Pbam Ti9Se2(100) on Pm-3m KZnF3(100) was studied in ML-r2SCAN+rVV10 with HSE06 band edges (remark: this method failed a lab check), where its φ_Bn equals 1.5 eV.
a TaN (10-10) [P-62m] contact on Pr2O2Te (103) [I4/mmm], coincidence cell 2 was studied in ML-r2SCAN+rVV10 with HSE06 band edges (remark: this method failed a lab check; 4f levels left out), where its φ_Bn equals 0.8 eV.
Within ML-r2SCAN+rVV10 with HSE06 band edges, an Ir3Si4 (100) [Pnma] contact on SiO2 (10-10) [P3221] (remark: this method failed a lab check) is found to have a φ_Bn of 3.6 eV.
Within ML-r2SCAN+rVV10 with HSE06 band edges, a HfH2 (112) [I4/mmm] contact on Na3Sb (111) [Fm-3m] (remark: this method failed a lab check) is found to have a φ_Bn of -0.2 eV.
Within ML-r2SCAN+rVV10 with HSE06 band edges, a ZrGe2 (021) [Cmcm] contact on CaO (100) [Fm-3m], coincidence cell 2 (remark: this method failed a lab check) is found to have a φ_Bn of 2.5 eV.
Within ML-r2SCAN+rVV10 with HSE06 band edges, a NbAs (001) [I41md] contact on CdS (10-10) [P63mc] (remark: this method failed a lab check) is found to have a φ_Bn of 0.2 eV.
Within ML-r2SCAN+rVV10 with HSE06 band edges, an ErSb (100) [Fm-3m] contact on Sr3SiO (100) [Pnma] (remark: this method failed a lab check; 4f levels left out) is found to have a φ_Bn of 0.9 eV.
a Ti2O3 (01-12) [R-3c] contact on Ba2ZnAs2 (110) [Ibam], coincidence cell 2 was studied in ML-r2SCAN+rVV10 with HSE06 band edges (remark: this method failed a lab check), where its φ_Bn equals 0.4 eV.
Within ML-r2SCAN+rVV10 with HSE06 band edges, P4/mmm NbIr(100) on I4/mmm Ca4As2O(001) (remark: this method failed a lab check) is found to have a φ_Bn of 0.3 eV.
Within ML-r2SCAN+rVV10 with HSE06 band edges, a Co2MnSi (110) [Fm-3m] contact on Xe (100) [Fm-3m] (remark: this method failed a lab check) is found to have a φ_Bn of 3.3 eV.
a CoS2 (100) [Pa-3] contact on CaS (100) [Fm-3m] was studied in ML-r2SCAN+rVV10 with HSE06 band edges (remark: this method failed a lab check), where its φ_Bn equals 2.2 eV.
Within ML-r2SCAN+rVV10 with HSE06 band edges, a Hf3Al3C5 (0001) [P63/mmc] contact on Bi2Te3 (0001) [R-3m] (remark: this method failed a lab check) is found to have a φ_Bn of -0.8 eV.
a Nb (100) [Im-3m] contact on La2O2S (0001) [P-3m1] was studied in ML-r2SCAN+rVV10 with HSE06 band edges (remark: this method failed a lab check), where its φ_Bn equals 0.8 eV.
Within ML-r2SCAN+rVV10 with HSE06 band edges, a Nb (100) [Im-3m] contact on SrZrO3 (010) [Pnma] (remark: this method failed a lab check) is found to have a φ_Bn of 1.2 eV.
Within ML-r2SCAN+rVV10 with HSE06 band edges, Fm-3m Ag(111) on R-3m Bi2Se3(0001) (remark: this method failed a lab check) is found to have a φ_Bn of -1.0 eV.
Within ML-r2SCAN+rVV10 with HSE06 band edges, a Nb21S8 (110) [I4/m] contact on Li2ZrF6 (10-11) [P-31m] (remark: this method failed a lab check) is found to have a φ_Bn of 1.1 eV.
Within ML-r2SCAN+rVV10 with HSE06 band edges, a PrH2 (111) [Fm-3m] contact on LiI (100) [Fm-3m] (remark: this method failed a lab check; 4f levels left out) is found to have a φ_Bn of 1.5 eV.
a LuS (100) [Fm-3m] contact on AgIn5Se8 (001) [P-42m] was studied in ML-r2SCAN+rVV10 with HSE06 band edges (remark: this method failed a lab check), where its φ_Bn equals 0.1 eV.
a WC (11-20) [P-6m2] contact on LiNbO2 (0001) [P63/mmc] was studied in ML-r2SCAN+rVV10 with HSE06 band edges (remark: this method failed a lab check), where its φ_Bn equals 2.0 eV.
Within ML-r2SCAN+rVV10 with HSE06 band edges, a CoSi2 (110) [Fm-3m] contact on Cu2HgSiTe4 (001) [I-42m] (remark: this method failed a lab check) is found to have a φ_Bn of 0.3 eV.
Within ML-r2SCAN+rVV10 with HSE06 band edges, R-3c Ti2O3(0001) on R3c BiFeO3(11-20) (remark: this method failed a lab check) is found to have a φ_Bn of 0.9 eV.
a Cr3Si (111) [Pm-3n] contact on MgF2 (110) [P42/mnm] was studied in ML-r2SCAN+rVV10 with HSE06 band edges (remark: this method failed a lab check), where its φ_Bn equals 2.3 eV.
Within ML-r2SCAN+rVV10 with HSE06 band edges, an YZn (110) [Pm-3m] contact on BeTe (110) [F-43m] (remark: this method failed a lab check) is found to have a φ_Bn of 1.0 eV.
Within ML-r2SCAN+rVV10 with HSE06 band edges, a Cr2AlC (0001) [P63/mmc] contact on LaAlO3 (110) [Pm-3m] (remark: this method failed a lab check) is found to have a φ_Bn of 0.8 eV.
Within ML-r2SCAN+rVV10 with HSE06 band edges, P21/c MoO2(100) on F-43m BAs(110) (remark: this method failed a lab check) is found to have a φ_Bn of 1.4 eV.
a V2C (010) [Pbcn] contact on AlAsO4 (0001) [P3121] was studied in ML-r2SCAN+rVV10 with HSE06 band edges (remark: this method failed a lab check), where its φ_Bn equals 0.9 eV.
Within ML-r2SCAN+rVV10 with HSE06 band edges, a K (110) [Im-3m] contact on RbNdSe2 (10-14) [R-3m] (remark: this method failed a lab check; 4f levels left out) is found to have a φ_Bn of 0.1 eV.
Within ML-r2SCAN+rVV10 with HSE06 band edges, a MnPt (110) [P4/mmm] contact on ZnS (111)A [F-43m], coincidence cell 3 (remark: this method failed a lab check) is found to have a φ_Bn of 1.7 eV.
Fm-3m TiC(100) on R3c LiTaO3(11-20) was studied in ML-r2SCAN+rVV10 with HSE06 band edges (remark: this method failed a lab check), where its φ_Bn equals 1.7 eV.
Within ML-r2SCAN+rVV10 with HSE06 band edges, Im-3m Fe(100) on P-3c1 Mg4Nb2O9(0001) (remark: this method failed a lab check) is found to have a φ_Bn of 0.9 eV.
a MgCu2 (100) [Fd-3m] contact on Li2ZrF6 (10-11) [P-31m] was studied in ML-r2SCAN+rVV10 with HSE06 band edges (remark: this method failed a lab check), where its φ_Bn equals 1.0 eV.
P6/mmm LaZn5(0001) on Fm-3m HfO2(111), fit 2 was studied in ML-r2SCAN+rVV10 with HSE06 band edges (remark: this method failed a lab check), where its φ_Bn equals 1.2 eV.